# Approximate values from a learned model

Formula & Symmetry & Method & Maximum d$_{33}$ over all directions [pC/N] \\
\hline
BaCu$_3$InS$_4$ & P3 & ML-r2SCAN and HSE06 & 6.0 \\
CdAc2Se4 & P-42m & ML-r2SCAN+rVV10 and r2SCAN & 9.4 \\
cadmium gallium selenide (CdGa$_2$Se$_4$) & I$\bar{4}$ & ML-r2SCAN+rVV10 and r2SCAN & 3.5 \\
Ga$_3$AlSb$_4$ & P$\bar{4}$3m & ML-r²SCAN & 2.4 \\
Ba$_4$Zr$_2$Mn$_2$B$_2$S$_{13}$ & Cmc2$_1$ & ML-r2SCAN and PBEsol+U & 7.6 \\
MgSc$_2$ZrO$_6$ & R3 & ML-r²SCAN & 1.8 \\
CuMg$_2$BS$_4$ & I$\bar{4}$2m & ML-r²SCAN & 3.9 \\
MgZnCd$_2$Te$_4$ & I$\bar{4}$2m & ML-r2SCAN+rVV10 and r2SCAN & 2.0 \\